1. Zr₆NbAu intermetallic in I4/mmm, no. 139: ML-r2SCAN meta-GGA ε_2^inter(1.5 eV) 32.1
2. Ca₂Al intermetallic in R-3, no. 148: ML-r2SCAN meta-GGA ε_2^inter(1.5 eV) 19.0
3. LaGaSn intermetallic in P3m1, no. 156: ML-r2SCAN meta-GGA ε_2^inter(1.5 eV) 21.9
4. magnesium gallium silicide (Mg₆GaSi) in P4/mmm, no. 123: ML-r2SCAN meta-GGA ε_2^inter(1.5 eV) 38.3
5. RbScSbPdS in I4/mmm, no. 139: ML-r2SCAN+rVV10 ε_2^inter(1.5 eV) 4.62
6. Mg₆ZnSn intermetallic in Amm2, no. 38: ML-r2SCAN meta-GGA ε_2^inter(1.5 eV) 36.8
7. ScSiSn in P63/mmc: ML-r2SCAN meta-GGA ε_2^inter(1.5 eV) 30.9
8. TbRh2Si2 in I4/mmm: ML-r2SCAN meta-GGA ε_2^inter(1.5 eV) 21.9
9. ScVAl in P63/mmc: ML-r2SCAN meta-GGA ε_2^inter(1.5 eV) 25.2
10. YBe₂Cu₃ intermetallic in Cmcm, no. 63: ML-r2SCAN meta-GGA ε_2^inter(1.5 eV) 19.5
11. CoSi₃Ni₅TeSe₄ in Pmmn, no. 59: ML-r2SCAN meta-GGA ε_2^inter(1.5 eV) 21.0
12. GaCu₂Zn intermetallic in F-43m, no. 216: ML-r2SCAN meta-GGA ε_2^inter(1.5 eV) 4.30